Output of a DFT surrogate for materials that may not exist:

| crystal | space group | theory | formation enthalpy [eV/atom] |
|---|---|---|---|
| SrCu2SnSe4 | I-4 | ML-r²SCAN+rVV10 | -0.72 |
| GeCu3Al4 | P4/mmm | ML-r2SCAN | -0.09 |
| Mn2Fe3Al4 | I4/mmm | ML-r2SCAN | -0.22 |
| Cd18Sn8CuGaSb8Te12 | Pm | ML-r2SCAN | -0.26 |